| Crystal | Symmetry | Theory | Interband ε2 (1.25 eV) |
|---|---|---|---|
| YCrCd2BiAu7 | Pmmn | ML-r2SCAN | 39.3 |